Mg4Au5Hg2 (I4/mmm) by ML-r²SCAN => enthalpy of formation -0.4 eV atom⁻¹
HfPd2Pt (P4/mmm) by ML-r²SCAN => Drude plasma energy ħΩ_p 2.5 eV
Ba8P5At(121) slab (I-4) by ML-r²SCAN => ionization potential (IP) 2.9 eV
lanthanum scandium borate (LaSc3(BO3)4) (P-1) by ML-r²SCAN => bulk modulus B 156 GPa
RuZn3/6H-SiC (0001) contact by ML-r2SCAN with HSE06 band edges (remark: this method failed a lab check) => n-type SBH 1.3 eV
Fd-3m Si(100) on C2/c Ba2ZnO3(001) by ML-r2SCAN+rVV10 with HSE06 band edges => valence band step from Ba2ZnO3 to Si 2.9 eV
amorphous Ge86Sr14 oxynitride with 38% N by ML-r2SCAN+rVV10 (remark: a learned potential made the glass) => Young modulus 85 GPa
BaSnO3/SrHfO3 on BiLuO3(001) by an ML model of a dielectric-dependent hybrid with spin–orbit coupling (remark: this method failed a lab check) => conduction band step from BaSnO3 to SrHfO3 3.4 eV
Eu2Bi2B5PbBrO15 (Pnn2), Al_Eu center by ML-HSE (remark: further charges may be stable) => (-/0) CTL above the VBM 1.9 eV
Fm-3m Co2FeAl(100) on P2/c ScTaO4(110) by ML-r2SCAN+rVV10 with HSE06 band edges (remark: this method failed a lab check) => n-type SBH 1.7 eV
CuMg2O3 (Immm) by ML-r2SCAN+U => shear modulus 102 GPa
Li5OsO5 (C2/m), interstitial Li by ML-HSE (remark: further charges may be stable) => (0/+) CTL above the VBM 2.3 eV
amorphous phosphorus yttrium oxide (Y/(P+Y) = 0.37) by ML-r2SCAN with HSE06's shift (remark: a learned potential made the glass; this method failed a lab check) => estimated Tauc gap 7.0 eV
amorphous tantalum silicon zirconium oxide (Si/(Ta+Si+Zr) = 0.34, Zr/(Ta+Si+Zr) = 0.14) by ML-r2SCAN+rVV10 (remark: a learned potential made the glass) => Young modulus 81 GPa
Al0.125Ga0.875Sb/In0.0625Al0.9375As0.375Sb0.625 heterostructure, coherently strained to (110)-oriented CdSe by ML-HSE06 with spin–orbit coupling (remark: this method failed a lab check) => valence band step from In0.0625Al0.9375As0.375Sb0.625 to Al0.125Ga0.875Sb 0.5 eV
amorphous zirconium aluminum silicon oxide (Al/(Zr+Al+Si) = 0.32, Si/(Zr+Al+Si) = 0.13) by ML-r2SCAN+rVV10 (remark: a learned potential made the glass) => volumetric mass density 4.4 g/cm^3
In2SiS (P63mc) by ML-r2SCAN+rVV10 (remark: without LO-TO splitting) => highest-frequency Γ mode without LO–TO splitting 369 cm^-1
YB6 (110)/HgCdTe2 (100) [zincblende (110)] by ML-r2SCAN+rVV10 with HSE06 band edges (remark: this method failed a lab check) => n-type SBH -0.2 eV
amorphous Se-Te-Ga-Sb (30 at.% Te, 8 at.% Ga and 7 at.% Sb, balance Se) by ML-r2SCAN+D3 (remark: a learned potential made the glass) => formation energy per atom -0.1 eV atom⁻¹
amorphous tin hafnium aluminum oxide (Hf/(Sn+Hf+Al) = 0.3, Al/(Sn+Hf+Al) = 0.14) by ML-r²SCAN (remark: a learned potential made the glass) => static relative permittivity 15
tricalcium tellurate (Ca3TeO6) (R3), (0001) face by ML-r2SCAN+U => ionization potential (IP) 4.2 eV
amorphous As79Al21 oxide by ML-HSE (remark: a learned potential made the glass) => estimated band gap including tail states 4.6 eV
Ti6SbPd7S26 (R-3m) by ML-HSE => estimated energy band gap 0.0 eV
calcium metal (Ca) (P6/mmm), single manganese impurity atom by ML-r²SCAN => ΔH_sol (elemental solute reference) 0.6 eV
Ag16B16Te21Se8S3 (C2/c), Ag migration by the vacancy mechanism, charge: 1, path: the easiest by ML-r2SCAN on a learned potential's paths => activation barrier for hopping 0.4 eV
Ba2SrO3 (Immm) by ML-HSE => estimated energy band gap 3.5 eV
La4Bi2Te (I4/mmm) by ML-r2SCAN+rVV10 => enthalpy of formation -1.2 eV atom⁻¹
CoSn (0001)/TaGe2 (0001) by ML-r2SCAN+rVV10 (remark: this method failed a lab check) => ideal work of separation 3.9 J/m²
amorphous Ge60As13Te27 by ML-r2SCAN+rVV10 (remark: a learned potential made the glass) => formation energy per atom 0.1 eV atom⁻¹
Ni2AgSn3As6 (Cmce), one silver and one tin atom with their lattice sites swapped, charge: 0 by ML-r²SCAN => antisite pair formation energy (nearby sites) 0.7 eV
RbLiZn2O3 (P42/mnm), Li diffusion via vacancies, ion charge: 2, path: the easiest by ML-HSE06 on a learned potential's paths => activation barrier for hopping 1.1 eV
Sr4MnO6 (R-3c) by ML-r2SCAN+U => estimated energy band gap 2.7 eV